Estimates, from a fitted model

# ML-estimated fusion temperature [kelvin]; ML-estimated thermal conductivity [W/m·K]; ML-estimated highest phonon frequency [cm-1]; ML-estimated enthalpy of formation [eV/atom]
Ba₂P: 1300 3.18 198 -0.95
Ca3Si7Ag2 [R-3m]: 1200 13.2 415 -0.33
Eu₂Rb₃Br₉: 850 0.79 181 -2.03
Ba₃CuAs₂: 1400 1.23 175 -1.03
MgCa: 990 77 224 -0.11